Machine-learning estimates, not calculations

formula, method, remark, result
Sb2O3(100) covered by NiAl(110), ML-predicted r2SCAN+rVV10, this method failed a lab check: a work of adhesion's change between two substrates, separation work 0.39 J/m^2
P4/mmm PdHg(101) on R-3c Ga2O3(01-12), ML-predicted r2SCAN+rVV10, this method failed a lab check: work of separation, ideal work of separation (W_sep) 0.97 J/m^2
NbTe4(100)/MgI2(0001) interface, ML-predicted r2SCAN+rVV10, this method failed a lab check: work of separation, ideal work of separation (W_sep) 0.21 J/m^2
SmRh(100)/Pt(110) interface, ML-predicted r2SCAN+rVV10, -, ideal work of separation (W_sep) 4.71 J/m^2
Pm-3m Na3OCl(110) on Fm-3m LaP(100), ML-predicted r2SCAN+rVV10, -, ideal work of separation (W_sep) 0.91 J/m^2
P-3m1 Ta2C(0001) on P4/nmm SnO(001), ML-predicted r2SCAN+rVV10, this method failed a lab check: work of separation, ideal work of separation (W_sep) 1.77 J/m^2
Fm-3m Ni(111) on P4/nmm TmOI(001), ML-predicted r2SCAN+rVV10, this method failed a lab check: work of separation, ideal work of separation (W_sep) 0.79 J/m^2
Fm-3m Li2S(110) on P-43m Cu3TaSe4(110), ML-predicted r2SCAN+rVV10, -, ideal work of separation (W_sep) 0.75 J/m^2
A15 W(110)/LaGa2(10-11) interface, ML-predicted r2SCAN+rVV10, -, ideal work of separation (W_sep) 3.35 J/m^2
TaO2(100)/Pd(100) interface, ML-predicted r2SCAN+rVV10, -, ideal work of separation (W_sep) 2 J/m^2
TbAs(100)/Sr3As4(110) interface, ML-predicted r2SCAN+rVV10, this method failed a lab check: work of separation, ideal work of separation (W_sep) 0.88 J/m^2
Cu(100)/Pa(101) interface, ML-predicted r2SCAN+rVV10, -, ideal work of separation (W_sep) 3.46 J/m^2
Zr(10-10)/CuCrO2(11-20) interface, ML-predicted r2SCAN+rVV10, this method failed a lab check: work of separation, ideal work of separation (W_sep) 3.91 J/m^2
LaPd3(110)/In4Se3(010) interface, ML-predicted r2SCAN+rVV10, this method failed a lab check: work of separation, ideal work of separation (W_sep) 1.41 J/m^2
LaSe(100)/Li2ZrF6(10-10) interface, ML-predicted r2SCAN+rVV10, this method failed a lab check: work of separation, ideal work of separation (W_sep) 0.37 J/m^2
Pmmn Ag3Sn(100) on Pbam Ru5Si3(010), ML-predicted r2SCAN+rVV10, -, ideal work of separation (W_sep) 2.52 J/m^2
Al4CO4(110)/B6O(0001) interface, ML-predicted r2SCAN+rVV10, -, ideal work of separation (W_sep) 2.12 J/m^2
SnO(001) covered by Ba(110), ML-predicted r2SCAN+rVV10, this method failed a lab check: a work of adhesion's change between two substrates, separation work 0.53 J/m^2
Ni2Si(100) covered by Rh(111), ML-predicted r2SCAN+rVV10, "this method has passed no lab check, and failed one on pairs that react", separation work 4.3 J/m^2
Al(110)/La2TiO5(001) interface, ML-predicted r2SCAN+rVV10, this method failed a lab check: work of separation, ideal work of separation (W_sep) 1.65 J/m^2
CoGa3(001)/ZnTe(110) interface, ML-predicted r2SCAN+rVV10, this method failed a lab check: work of separation, ideal work of separation (W_sep) 1.07 J/m^2
TiSi(001)/Ge2Sb2Te5(0001) interface, ML-predicted r2SCAN+rVV10, this method failed a lab check: work of separation, ideal work of separation (W_sep) 0.88 J/m^2
TaAs2(20-1)/Si3Ge(210) [diamond structure (310)] interface, ML-predicted r2SCAN+rVV10, this method failed a lab check: work of separation, ideal work of separation (W_sep) 1.82 J/m^2
Sc2C(01-11)/cubic GaN(110) interface, ML-predicted r2SCAN+rVV10, this method failed a lab check: work of separation, ideal work of separation (W_sep) 2.78 J/m^2
Cs2PbCl6(110)/Ba2ZnBi2(010) interface, ML-predicted r2SCAN+rVV10, -, ideal work of separation (W_sep) 1.02 J/m^2
Pnma ZrPtGe(001) on Fm-3m Ca(100), ML-predicted r2SCAN+rVV10, -, ideal work of separation (W_sep) 2.81 J/m^2
Fm-3m Al(100) on P63/mmc SrAgP(10-12), ML-predicted r2SCAN+rVV10, this method failed a lab check: work of separation, ideal work of separation (W_sep) 1.39 J/m^2
CaF2(110)/BiI3(01-12) interface, ML-predicted r2SCAN+rVV10, -, ideal work of separation (W_sep) 0.31 J/m^2
P63/mmc Co(0001) on P63/mmc Pm(0001), ML-predicted r2SCAN+rVV10, -, ideal work of separation (W_sep) 3.5 J/m^2
Fm-3m Cu(111) on P-3m1 Co2AlSi2(11-20), ML-predicted r2SCAN+rVV10, -, ideal work of separation (W_sep) 3.19 J/m^2
TiSi2(001) [Cmcm]/MoGe2(101) interface, ML-predicted r2SCAN+rVV10, -, ideal work of separation (W_sep) 2.54 J/m^2
CoSn(10-10)/PdTe(0001) interface, ML-predicted r2SCAN+rVV10, -, ideal work of separation (W_sep) 2.76 J/m^2